Estimated by a model fitted to DFT

I41/amd WB(001) on P4/nmm ZrS(001); ML-estimated r²SCAN+rVV10; work of separation W_sep: 2.22 J m-2
Ta4N5(100) [I4/m] on top of SrMg2Sb2(0001) [P-3m1]; ML-estimated r²SCAN+rVV10 (remark: this method failed a lab check: work of separation); work of separation W_sep: 1.34 J m-2
LaAlO3(11−20)–Ni(001) interface; ML-estimated r²SCAN+rVV10 (remark: this method failed a lab check: a work of adhesion's change between two substrates); work of separation W_sep: 1.61 J m-2
Fm-3m Pt(111) on I4/mcm Ta5Si3(110); ML-estimated r²SCAN+rVV10; work of separation W_sep: 5.55 J m-2
Hf5Si3(0001) [P6_3/mcm] on top of TiW(111) [Fd-3m] [bcc (111)]; ML-estimated r²SCAN+rVV10; work of separation W_sep: 5.15 J m-2
P-6m2 MoC(10-10) on Pm-3n W(110); ML-estimated r²SCAN+rVV10; work of separation W_sep: 5.85 J m-2
NbC(100) [Fm-3m] on top of ZnTe(100) [F-43m]; ML-estimated r²SCAN+rVV10 (remark: this method failed a lab check: work of separation); work of separation W_sep: 0.91 J m-2
YGe(001) [Cmcm] on top of YSi(001) [Cmcm]; ML-estimated r²SCAN+rVV10; work of separation W_sep: 2.68 J m-2
PrAlO3(01-12) [R-3c] on top of SrO(100) [Fm-3m]; ML-estimated r²SCAN+rVV10; work of separation W_sep: 1.32 J m-2
CaMoO4(101) [I4_1/a] on top of Li3Sb(100) [Fm-3m]; ML-estimated r²SCAN+rVV10; work of separation W_sep: 1.39 J m-2
TmNiSb(110) [F-43m] on top of TaON(100) [P2_1/c]; ML-estimated r²SCAN+rVV10; work of separation W_sep: 1.53 J m-2
NiB(010) [Cmcm] on top of LaH2(111) [Fm-3m]; ML-estimated r²SCAN+rVV10; work of separation W_sep: 2.05 J m-2